Crystal  Functional  Remark  Result
In0.375Ga0.625As0.875Sb0.125/Hg0.3125Cd0.5Mg0.1875S0.875Se0.125 on InP(001)  ML-HSE06 with spin–orbit coupling  this method failed a lab check  Ev(In₀.₃₇₅Ga₀.₆₂₅As₀.₈₇₅Sb₀.₁₂₅) - Ev(Hg₀.₃₁₂₅Cd₀.₅Mg₀.₁₈₇₅S₀.₈₇₅Se₀.₁₂₅) 1.3 eV
In0.375Al0.625As0.25P0.75/Al0.1875Ga0.8125As on MgS0.6875Se0.3125(110)  ML-HSE06 with spin–orbit coupling  this method failed a lab check  Ev(In₀.₃₇₅Al₀.₆₂₅As₀.₂₅P₀.₇₅) - Ev(Al₀.₁₈₇₅Ga₀.₈₁₂₅As) -0.6 eV
Si0.15625Ge0.84375/Si0.46875Ge0.53125 on Si0.75Ge0.25(001)  ML-HSE06 with spin–orbit coupling  this method failed a lab check  Ev(Si₀.₁₅₆₂₅Ge₀.₈₄₃₇₅) - Ev(Si₀.₄₆₈₇₅Ge₀.₅₃₁₂₅) 0.3 eV
CdTe/CdSe₀.₈₁₂₅Te₀.₁₈₇₅ heterostructure, pseudomorphic on ZnTe(001)  ML-HSE06 with spin–orbit coupling  this method failed a lab check  Ev(CdTe) - Ev(CdSe₀.₈₁₂₅Te₀.₁₈₇₅) 0.7 eV
Zn0.625Mg0.375S0.9375Te0.0625/MgS on Hg0.125Mg0.875S(001)  ML-HSE06 with spin–orbit coupling  this method failed a lab check  Ev(Zn₀.₆₂₅Mg₀.₃₇₅S₀.₉₃₇₅Te₀.₀₆₂₅) - Ev(MgS) 1.2 eV
In0.5625Ga0.4375P/GaAs on Si(110)  ML-HSE06 with spin–orbit coupling  this method failed a lab check  Ev(In₀.₅₆₂₅Ga₀.₄₃₇₅P) - Ev(GaAs) -0.4 eV
In₀.₅Ga₀.₅P/GaAs₀.₆₂₅P₀.₃₇₅ heterostructure, pseudomorphic on Al₀.₂₅Ga₀.₇₅As(001)  ML-HSE06 with spin–orbit coupling  this method failed a lab check  Ev(In₀.₅Ga₀.₅P) - Ev(GaAs₀.₆₂₅P₀.₃₇₅) -0.4 eV
MgS₀.₄₃₇₅Se₀.₅Te₀.₀₆₂₅/In₀.₃₁₂₅Al₀.₆₈₇₅As heterostructure, pseudomorphic on AlP₀.₅Sb₀.₅(110)  ML-HSE06 with spin–orbit coupling  this method failed a lab check  Ev(MgS₀.₄₃₇₅Se₀.₅Te₀.₀₆₂₅) - Ev(In₀.₃₁₂₅Al₀.₆₈₇₅As) -1.4 eV
Si₀.₂₁₈₇₅Ge₀.₇₈₁₂₅/GaAs heterostructure, pseudomorphic on GaAs(110)  ML-HSE06 with spin–orbit coupling  this method failed a lab check  Ev(Si₀.₂₁₈₇₅Ge₀.₇₈₁₂₅) - Ev(GaAs) 0.4 eV
Si₀.₄₃₇₅Ge₀.₅₆₂₅/Si₀.₇₈₁₂₅Ge₀.₂₁₈₇₅ heterostructure, pseudomorphic on Si₀.₉₀₆₂₅Sn₀.₀₉₃₇₅(001)  ML-HSE06 with spin–orbit coupling  this method failed a lab check  Ev(Si₀.₄₃₇₅Ge₀.₅₆₂₅) - Ev(Si₀.₇₈₁₂₅Ge₀.₂₁₈₇₅) 0.2 eV
Al₀.₆₂₅Ga₀.₃₇₅As₀.₂₅Sb₀.₇₅/Hg₀.₅₆₂₅Cd₀.₄₃₇₅S heterostructure, pseudomorphic on InP(110)  ML-HSE06 with spin–orbit coupling  this method failed a lab check  Ev(Al₀.₆₂₅Ga₀.₃₇₅As₀.₂₅Sb₀.₇₅) - Ev(Hg₀.₅₆₂₅Cd₀.₄₃₇₅S) 1.3 eV
In₀.₈₁₂₅Ga₀.₁₈₇₅As₀.₈₇₅Sb₀.₁₂₅/InAs₀.₉₃₇₅Sb₀.₀₆₂₅ heterostructure, pseudomorphic on GaSb(001)  ML-HSE06 with spin–orbit coupling  this method failed a lab check  Ev(In₀.₈₁₂₅Ga₀.₁₈₇₅As₀.₈₇₅Sb₀.₁₂₅) - Ev(InAs₀.₉₃₇₅Sb₀.₀₆₂₅) 0.1 eV
Al₀.₂₅Ga₀.₇₅P/In₀.₁₂₅Al₀.₁₂₅Ga₀.₇₅P heterostructure, pseudomorphic on GaAs(001)  ML-HSE06 with spin–orbit coupling  this method failed a lab check  Ev(Al₀.₂₅Ga₀.₇₅P) - Ev(In₀.₁₂₅Al₀.₁₂₅Ga₀.₇₅P) 0.0 eV
Al₀.₁₈₇₅Ga₀.₈₁₂₅As₀.₅₆₂₅Sb₀.₄₃₇₅/In₀.₅Al₀.₃₁₂₅Ga₀.₁₈₇₅As heterostructure, pseudomorphic on GaAs(001)  ML-HSE06 with spin–orbit coupling  this method failed a lab check  Ev(Al₀.₁₈₇₅Ga₀.₈₁₂₅As₀.₅₆₂₅Sb₀.₄₃₇₅) - Ev(In₀.₅Al₀.₃₁₂₅Ga₀.₁₈₇₅As) 0.5 eV
InAs0.5P0.5/In0.6875Ga0.3125As0.6875Sb0.3125 on In0.75Al0.25As(001)  ML-HSE06 with spin–orbit coupling  this method failed a lab check  Ev(InAs₀.₅P₀.₅) - Ev(In₀.₆₈₇₅Ga₀.₃₁₂₅As₀.₆₈₇₅Sb₀.₃₁₂₅) -0.6 eV
Al₀.₁₈₇₅Ga₀.₈₁₂₅As/GaP₀.₅₆₂₅Sb₀.₄₃₇₅ heterostructure, pseudomorphic on InP(001)  ML-HSE06 with spin–orbit coupling  this method failed a lab check  Ev(Al₀.₁₈₇₅Ga₀.₈₁₂₅As) - Ev(GaP₀.₅₆₂₅Sb₀.₄₃₇₅) -0.2 eV